Surrogate-model predictions for materials that may not exist (not calculations)

ML-DFT-r2SCAN run on MnNi9Al2 [Cmcm] finished: elastic shear modulus = 97 GPa
ML-DFT-r2SCAN run on K2Li2CeO4 [C2/m] finished: elastic shear modulus = 31 GPa
ML-DFT-HSE06 run on tantalum niobium cadmium nitride (TaNb3Cd8N12) [Cmc2_1, orthorhombic], (111) surface, from the bulk band edges finished: valence band maximum below the vacuum level = 5.3 eV
ML-r2SCAN+rVV10 with HSE06 band edges run on rhombohedral Sb2Te3 (0001) covered by chalcopyrite MgGeAs2 (001) finished: valence band step from the substrate to the film = -0.2 eV
ML-DFT-r2SCAN run on Mg-Sn compound Mg3Sn [P4/mbm, tetragonal] finished: direction-averaged coefficient of linear thermal expansion (CLTE) at 300 K = 22 ppm/°C
ML-r2SCAN+U run on indium gallium oxide (InGaO3) [Pna2_1, orthorhombic], (010) surface, from the bulk band edges finished: valence band maximum below the vacuum level = 7.8 eV
ML-r2SCAN and r2SCAN+rVV10 run on gadolinium cobalt aluminum sulfide (Gd3CoAlS7) [P6_3, hexagonal] finished: total (electronic + ionic) dielectric constant = 16
ML-PBE0 run on NaScGe2O6 [Pmc21] finished: total (electronic + ionic) dielectric constant = 10